1. Pnma MoO3(100) on P63/mmc Nb2AlC(0001): ML-r2SCAN+rVV10 (remark: this method failed a lab check) work of separation 3.68 J/m²
2. Hg₀.₃₇₅Zn₀.₆₂₅S₀.₆₂₅Se₀.₃₇₅–In₀.₁₈₇₅Ga₀.₈₁₂₅As₀.₇₅P₀.₂₅ heterointerface on GaAs(001): ML-HSE06+SOC (remark: this method failed a lab check) conduction band discontinuity ΔEc (positive if higher in In₀.₁₈₇₅Ga₀.₈₁₂₅As₀.₇₅P₀.₂₅) 0.52 eV
3. orthorhombic CuAgO in Cmcm, no. 63: ML-DFT (r2SCAN) (remark: without LO-TO splitting) ω_max(Γ) 629 cm^-1
4. hexagonal Tc₂Cl₅ in P6̄2m, no. 189: ML-hybrid DFT (HSE06) estimated bandgap energy 0.88 eV
5. bilayer CdS₃: ML-r2SCAN+rVV10 (remark: this method failed a lab check) work of separation 0.364 J/m²
6. monoclinic NaInSb in C2/m, no. 12: ML-r2SCAN+rVV10 effective mass of a hole (m*h) 0.39 m_0
7. hexagonal YHTe in P6̄m2, no. 187: ML-DFT (r2SCAN) enthalpy of formation -1.34 eV per atom
8. monoclinic CdCr₂TiO₆ in C2/c, no. 15, (110) face, from the bulk band edges: ML-hybrid DFT (HSE06) ionization potential 6.51 eV
9. AgNbO3/LaAl0.25Sc0.75O3 on PbSnO3(001): an ML model of a dielectric-dependent hybrid+SOC (remark: this method failed a lab check) valence band discontinuity ΔEv (positive if higher in AgNbO₃) 0.87 eV
10. Y2Rh3Pt5 in Cmc21: ML-r2SCAN+rVV10 shear modulus of elasticity 72 GPa
11. amorphous Zn₅₈Ti₂₇Si₁₅ (at.%): ML-DFT (r2SCAN) (remark: a learned potential made the glass; the modulus is about 15% above a fully relaxed glass's) Young's modulus (Y) 109 GPa
12. orthorhombic TiNbMoO in Imma, no. 74: ML-DFT (r2SCAN) bulk modulus K 222 GPa
13. ScAs/SiGe (110): ML-DFT (r2SCAN) areal energy density of the interface 1.03 J/m²
14. monoclinic CsKLiBiO₃ in P2₁/m, no. 11, (100) face, from the bulk band edges: ML-r2SCAN+rVV10 ionization potential 3.63 eV
15. LuTaO4 in P2/c, interstitial H: an ML model of the study of a defect (r2SCAN, against HSE06's band edges, with one trapped carrier's self-interaction removed) (remark: further charges may be stable) E_f(defect) at EF = (EV + EC)/2 for the most favorable chemical potentials 0.96 eV
16. tetragonal GaRhTeO₆ in P4₂nm, no. 102, (101) face, from the bulk band edges: ML-hybrid DFT (HSE06) ionization potential 7.27 eV